These calculated values have been blurred a little, so none is exact.

The approximate r²SCAN+rVV10 with HSE06 band edges prediction for the p-SBH of PrH2 (110) on a Zr3GeO8 (101) substrate (remark: this method failed a lab check: a barrier's change between two metals on one substrate; 4f levels left out) is about 4.74 eV.
Method: approximate r²SCAN+rVV10 with HSE06 band edges; property: p-SBH; structure: a NiSi2 (111) contact to single-layer arsenene (remark: the sheet didn't stay whole; this method failed a lab check: a barrier's change between two contacts, against spectra); value: about 0.9 eV.
The approximate r²SCAN with HSE06 band edges number for the p-SBH of the Ti2Cu3/InAlP2 (001) contact (remark: this method failed its lab check) is 1.1 eV.
For the p-SBH for R-3m Bi3Se4(0001) on I4/mmm KAgO(211) (remark: this method failed a lab check: a barrier's change between two metals on one substrate), the approximate r²SCAN+rVV10 with HSE06 band edges value is about 1.2 eV.
Next is monolayer SnSe on Sb(0001) (remark: this method failed a lab check: a barrier's change between two contacts, against spectra), where approximate r²SCAN+rVV10 with HSE06 band edges puts the p-SBH at about 0.7 eV.
The predicted p-SBH for LaC2 on c-BN(001) (remark: this method failed its lab check), using approximate r²SCAN with HSE06 band edges, is 2.3 eV.
Within the approximate r²SCAN with HSE06 band edges approximation, the p-SBH for the PtAl2/ZnSe (001) contact (remark: this method failed its lab check) takes the value about 1.00 eV.
Checked the approximate r²SCAN with HSE06 band edges p-SBH for the Au2Ga/AlAs (110) contact (remark: this method failed its lab check) and got 0.97 eV.
The p-SBH obtained with approximate r²SCAN with HSE06 band edges for the ZrSi2/Si (110) contact, with segregated P (remark: this method failed its lab check) is 0.54 eV.
Result for TmIn3 (110) on a SrHfO3 (001) substrate (remark: this method failed a lab check: a barrier's change between two metals on one substrate; 4f levels left out), approximate r²SCAN+rVV10 with HSE06 band edges level, p-SBH: about 4.81 eV.
Within approximate r²SCAN with HSE06 band edges, the p-SBH for the Ni2Si/BeTe (110) contact (remark: this method failed a lab check: a barrier's change between two contacts on one III–V crystal; this method failed a lab check: a barrier's change between two nitrides or other such compounds on Si or Ge) comes to 1.3 eV.
For the p-SBH of Fm-3m Ag(100) on 4H SiC(10-10) (remark: this method failed a lab check: a barrier's change between two metals on one substrate), approximate r²SCAN+rVV10 with HSE06 band edges yields 1.6 eV.
The entry for Pd on H-terminated diamond(001) (remark: this method failed its lab check) records the approximate r²SCAN with HSE06 band edges p-SBH as -0.1 eV.
Note that the approximate r²SCAN with HSE06 band edges p-SBH for the Y5Ge3/O-terminated diamond (110) contact (remark: this method failed its lab check) is about 1.9 eV.
